amorphous Zr5S65Sb30 | ML-r2SCAN+rVV10 (remark: a learned potential made the glass) | mass per unit volume: 3.82 g/cm³
Lu₂IrZn in Fm3̄m | ML-r2SCAN+rVV10 | B_0: 118 GPa
SmSI(0001) (R3̄m)/BAsO₄(100) (I4̄) interface | ML-r2SCAN+rVV10 with HSE06 band edges (remark: 4f levels left out) | VBO (film − the substrate): 4.88 eV
amorphous (SiO₂)₀.₃₇₉(Al₂O₃)₀.₁₇₆(HfO₂)₀.₃₁₄(Sc₂O₃)₀.₁₃₁ | ML-r2SCAN (remark: a learned potential made the glass) | static dielectric constant ε_0: 10.7
Zn3(PO4)2 in R3, interstitial H | an ML model of the study of a defect (r2SCAN, against HSE06's band edges) (remark: further charges may be stable) | defect formation energy at mid-gap under the most favorable growth conditions: 0.67 eV
La₄NiGa₃ in Pmm2 | ML-r2SCAN | elastic shear modulus: 16.1 GPa
amorphous Ta₀.₆Si₀.₄O₂.₃/Ge₇Sn interface | ML-r2SCAN with hybrid band edges (remark: a learned potential made the glass; this method failed a lab check) | conduction band discontinuity (insulator relative to the semiconductor): 2.34 eV
Fm-3m BaF2(110) on P-3m1 La2O3(01-11) | ML-r2SCAN+rVV10 (remark: this method failed a lab check) | interface separation energy: 0.70 J m-2